Predictions of a model fitted to DFT for real and hypothetical materials (not calculations):

* cubic Mn2O7W [P213, #198]: ML-r2SCAN+U estimated band gap 2.02 eV
* La6FeMg [P4/mmm]: ML-r2SCAN estimated band gap 0.00 eV
* tetragonal Ca4CdTe5 [I-4, #82]: ML-r2SCAN+rVV10 estimated band gap 2.83 eV
* monoclinic BaRb2SnTe4 [P21/c, #14]: ML-r2SCAN+rVV10 estimated band gap 1.44 eV
* monoclinic C2H8AsNO3 [P21, #4]: ML-r2SCAN+rVV10 estimated band gap 4.55 eV
* rhombohedral O12Rb2ScTe3 [R-3m, #166]: ML-r2SCAN estimated band gap 0.00 eV
* ZnFe2Te4 [I-4]: ML-r2SCAN+rVV10 estimated band gap 0.41 eV
* monoclinic Co2FO4P [Cc, #9]: ML-r2SCAN+U estimated band gap 3.55 eV